{"formula": "Si7GeSe12", "sg": "C2/m", "case": "(100) surface", "xc": "ML-r2SCAN+rVV10", "E_vac − E_VBM [eV]": 5.67}
{"formula": "EuRb2Br4(111)", "sg": "No. 11", "xc": "ML-r²SCAN", "E_vac − E_VBM [eV]": 2.87}
{"formula": "Sr2CaO4(211)", "sg": "No. 88", "xc": "ML-r2SCAN+U", "E_vac − E_VBM [eV]": 3.58}
{"formula": "Sr7CuZn8O16", "sg": "Pmn21", "case": "(110) surface", "xc": "ML-GGA-PBEsol", "E_vac − E_VBM [eV]": 3.72}
{"formula": "Ti3AlKO8(-111)", "sg": "No. 2", "xc": "ML-r²SCAN", "E_vac − E_VBM [eV]": 6.48}
{"formula": "InZn2OF5(001)", "sg": "No. 4", "xc": "ML-r2SCAN+rVV10", "E_vac − E_VBM [eV]": 7.86}
{"formula": "Ca2ZnSbAs", "sg": "P21/m", "case": "(101) surface", "xc": "ML-r2SCAN+rVV10", "E_vac − E_VBM [eV]": 3.70}
{"formula": "WNa5O4N(110)", "sg": "No. 36", "xc": "ML-r2SCAN+rVV10", "E_vac − E_VBM [eV]": 4.05}
{"formula": "MoEr2O6(11-1)", "sg": "No. 13", "xc": "ML-r²SCAN", "remark": "4f levels left out", "E_vac − E_VBM [eV]": 6.68}
{"formula": "ordered Sr3Si1.75Ge0.25As4(010)", "sg": "No. 9", "xc": "ML-r²SCAN", "E_vac − E_VBM [eV]": 3.64}
{"formula": "SiO2", "sg": "I4/m", "case": "(001) surface", "xc": "ML-r²SCAN", "E_vac − E_VBM [eV]": 8.00}
{"formula": "Mn2BaN2(13-1)", "sg": "No. 15", "xc": "ML-r2SCAN+rVV10", "E_vac − E_VBM [eV]": 2.44}
{"formula": "In2AgPS2(001)", "sg": "No. 119", "xc": "ML-r2SCAN+rVV10", "E_vac − E_VBM [eV]": 5.67}
{"formula": "Zn3O2Se(010)", "sg": "No. 36", "xc": "ML-r²SCAN", "E_vac − E_VBM [eV]": 6.03}
{"formula": "Na2AsTe2(120)", "sg": "No. 19", "xc": "ML-r2SCAN+rVV10", "E_vac − E_VBM [eV]": 4.50}
{"formula": "Bi3Be2Zn2Na3S10(110)", "sg": "No. 122", "xc": "ML-r²SCAN", "E_vac − E_VBM [eV]": 5.61}
{"formula": "Tl2Cd3Te4", "sg": "C2/c", "case": "(100) surface", "xc": "ML-r2SCAN+rVV10", "E_vac − E_VBM [eV]": 4.62}
{"formula": "RbCuHfTe3", "sg": "P21/m", "case": "(100) surface", "xc": "ML-r²SCAN", "E_vac − E_VBM [eV]": 2.07}
{"formula": "AlGeCN", "sg": "P3m1", "case": "(11-20) surface", "xc": "ML-GGA-PBEsol", "E_vac − E_VBM [eV]": 5.32}
{"formula": "BaHo2SbH5", "sg": "P-62c", "case": "(10-12) surface", "xc": "ML-r²SCAN", "remark": "4f levels left out", "E_vac − E_VBM [eV]": 3.37}
{"formula": "InMoN3", "sg": "Cc", "case": "(010) surface", "xc": "ML-r²SCAN", "E_vac − E_VBM [eV]": 5.62}
{"formula": "SnBeTl2S4(110)", "sg": "No. 121", "xc": "ML-r²SCAN", "E_vac − E_VBM [eV]": 4.95}
{"formula": "MnCaSr3O6(10-10)", "sg": "No. 167", "xc": "ML-r2SCAN+U", "E_vac − E_VBM [eV]": 3.06}
{"formula": "NaPO3", "sg": "R-3", "case": "(0001) surface", "xc": "ML-r2SCAN+rVV10", "E_vac − E_VBM [eV]": 5.03}
{"formula": "AlGa2Cu3O6(10-10)", "sg": "No. 193", "xc": "ML-r²SCAN", "E_vac − E_VBM [eV]": 4.95}
{"formula": "ReCd2LiO6(101)", "sg": "No. 87", "xc": "ML-r2SCAN+rVV10", "E_vac − E_VBM [eV]": 6.37}
{"formula": "SrSiN2(010)", "sg": "No. 64", "xc": "ML-r²SCAN", "E_vac − E_VBM [eV]": 1.91}
{"formula": "Ba3GaB2TeRhO8(001)", "sg": "No. 139", "xc": "ML-r²SCAN", "E_vac − E_VBM [eV]": 3.83}
{"formula": "CuSm2CsSe4(311)", "sg": "No. 63", "xc": "ML-r2SCAN+rVV10", "remark": "4f levels left out", "E_vac − E_VBM [eV]": 4.35}
{"formula": "SnBeK2Te4(001)", "sg": "No. 70", "xc": "ML-r2SCAN+rVV10", "E_vac − E_VBM [eV]": 4.82}
{"formula": "Be2CdS3", "sg": "Cmc21", "case": "(110) surface", "xc": "ML-r²SCAN", "E_vac − E_VBM [eV]": 6.65}
{"formula": "Zr2SiN4(100)", "sg": "No. 62", "xc": "ML-r²SCAN", "E_vac − E_VBM [eV]": 5.33}